Output of a DFT surrogate for materials that may not exist (not simulated directly):

crystal; space group; system; theory; remark; result
CsRb3AgIrF11; C2/c; T/K = 300; ML-r2SCAN; -; isotope-pure lattice thermal conductivity (LTC) 0.50 W m-1 K-1
junction between CdSe and InSb on a (110) In0.875Ga0.125As substrate; -; -; ML-HSE06 with spin–orbit coupling; this method failed a lab check; E_v(first layer) - E_v(second layer) -1.83 eV
La26Cu5Ni2Ag6; F-43m; (110) surface; ML-r2SCAN; -; r2SCAN-calculated adsorption energy E_ads for H2O -0.92 eV
Mg4Sc6In9Ag2Au; C2; (111) surface; ML-r2SCAN; -; work function φ 3.80 eV
C13H16O3Ti; Cc; -; ML-r2SCAN+rVV10; -; electron effective mass m* 14.1 m_e
single-layer SnO on a Pt(111) electrode; -; -; ML-r2SCAN+rVV10 with HSE06 band edges; this method failed a lab check; barrier height Φ_Bn 1.79 eV
CaAl4Sn4 (310) surface; I4/mmm; -; ML-r2SCAN; -; work function φ 3.99 eV
RbMgSb; P4/nmm; -; ML-r2SCAN and r2SCAN+rVV10; -; static ε_r 10.1
Ba4HfN4; P-1; -; ML-r2SCAN+rVV10; -; average lattice thermal conductivity κ_L at 300 K without isotope scattering (Boltzmann transport equation, r2SCAN) 1.08 W m-1 K-1
fcc Pd(111)/tetragonal BaCu2O2(001) interface, coincidence cell 2; -; -; ML-r2SCAN+rVV10 with HSE06 band edges; this method failed a lab check; barrier height Φ_Bn 1.50 eV
C9H12N6OS; P-1; -; ML-r2SCAN+rVV10; -; hole eff. mass 8.9 m_e
Cs2MnAs2S6; P21/c; (110) surface, from the bulk band edges; ML-HSE06; -; ionization potential 5.15 eV